1. amorphous Al56Si32Sr12 oxide: ML-DFT (r2SCAN) (remark: a learned potential made the glass) static relative permittivity 7.20
2. a-Al0.57In0.43O1.11N0.26: ML-DFT (r2SCAN) (remark: a learned potential made the glass) static relative permittivity 12.7
3. amorphous 82TiO2·18GeO2: ML-DFT (r2SCAN) (remark: a learned potential made the glass) static relative permittivity 23.5
4. amorphous Sb41As10S49: ML-DFT (r2SCAN) (remark: a learned potential made the glass) static relative permittivity 20.2
5. amorphous 68.1Ta2O5·31.9ZnO: ML-DFT (r2SCAN) (remark: a learned potential made the glass) static relative permittivity 18.6
6. amorphous Si51Co49 oxide: ML-DFT (r2SCAN) (remark: a learned potential made the glass) static relative permittivity 6.73
7. amorphous In43Ga36Sr16Zr5 oxide: ML-DFT (r2SCAN) (remark: a learned potential made the glass) static relative permittivity 14.2
8. amorphous 68.4ZnO·26.3Ga2O3·5.3In2O3: ML-DFT (r2SCAN) (remark: a learned potential made the glass) static relative permittivity 12.4